Rough figures, taken from calculations and perturbed at random

approximate r2SCAN run on AlN, substitutional B on the Al sublattice diffusing with a Al vacancy in charge state -3, wurtzite finished: migration enthalpy (within the (0 0 1) plane) = 2.52 eV
approximate r2SCAN run on rock-salt TiC, Ta_Ti + V_Ti complex (remark: The search reached its limit of time before it had tried every likely hop, so a lower path is likelier than usual; The C atoms round a vacancy of Ti can bond to each other in many ways, of which a search meets only some) finished: long-range migration barrier (in all three dimensions) = 7.12 eV
approximate r2SCAN run on bcc Mo, vacancy-assisted Ag on Mo sites (with V_Mo) finished: long-range migration barrier (in all three dimensions) = 1.68 eV
approximate r2SCAN run on wurtzite BeO, -1 state of interstitially diffusing As finished: migration barrier (in all three dimensions) = 1 eV